ML estimates for known or invented materials (not first-principles results)

ML-r²SCAN+U run on Cu8SnSi3O16 (C222) finished: predicted band-gap energy = 1.83 eV
ML-DFT-r2SCAN run on Ba3CaY3Al3O5 (Pmma) finished: predicted band-gap energy = 0.00 eV
ML-DFT-r2SCAN run on Ca2Pd6C (Fm-3m) finished: predicted band-gap energy = 0.00 eV
ML-DFT-PBEsol run on WFe2Tc3Al (Imm2) finished: predicted band-gap energy = 0.00 eV
ML-DFT-r2SCAN run on SrMnFe5 (P-1) finished: predicted band-gap energy = 0.00 eV
ML-r²SCAN+rVV10 run on Ca8La7YP8 (I4/mmm) finished: predicted band-gap energy = 0.00 eV
ML-DFT-r2SCAN run on Rb3VSe4 (I-43m) finished: predicted band-gap energy = 1.50 eV
ML-DFT-r2SCAN run on Sr2Ge2Au15 (R-3m) finished: predicted band-gap energy = 0.00 eV
ML-DFT-r2SCAN run on Sr3HfO5 (Pnma) finished: predicted band-gap energy = 4.02 eV
ML-DFT-r2SCAN run on Ba3Sr11In6Sn3 (Ibam) finished: predicted band-gap energy = 0.00 eV
ML-r²SCAN+rVV10 run on Nd3TaO4Cl6 (P6_3/m) (remark: 4f levels left out) finished: predicted band-gap energy = 4.14 eV
ML-DFT-r2SCAN run on Hf3S3Sb2 (R32) finished: predicted band-gap energy = 0.00 eV
ML-DFT-r2SCAN run on SrMn2Ga (P4_2/mcm) finished: predicted band-gap energy = 0.00 eV
ML-DFT-PBEsol run on HfNi9Ge2 (P4/mmm) finished: predicted band-gap energy = 0.00 eV
ML-DFT-r2SCAN run on LaCuGa17 (R3m) finished: predicted band-gap energy = 0.00 eV
ML-DFT-r2SCAN run on Hf5Sn3N (P63/mcm) finished: predicted band-gap energy = 0.00 eV
ML-r²SCAN+rVV10 run on In2GaBi (P4/mmm) finished: predicted band-gap energy = 0.00 eV
ML-r²SCAN+rVV10 run on Cs5U2Se4ICl8 (Immm) finished: predicted band-gap energy = 0.88 eV
ML-DFT-r2SCAN run on Sc2Ni15Cu2 (R-3m) finished: predicted band-gap energy = 0.00 eV
ML-DFT-r2SCAN run on NiPd14Sc (Amm2) finished: predicted band-gap energy = 0.00 eV
ML-DFT-r2SCAN run on Sc3Pd3Al8 (C2/m) finished: predicted band-gap energy = 0.00 eV
ML-DFT-r2SCAN run on SeGa4 (Imma) finished: predicted band-gap energy = 0.00 eV
ML-DFT-r2SCAN run on La2RuIn8 (P4/mmm) finished: predicted band-gap energy = 0.00 eV
ML-DFT-r2SCAN run on Li4In4Sb (I4/m) finished: predicted band-gap energy = 0.00 eV